Machine-learning estimates for real and hypothetical materials.

We ran ML-DFT-r2SCAN on orthorhombic Mg3IrFe2 (space group Cmmm, #65) and found that its ω_p is 3.3 eV.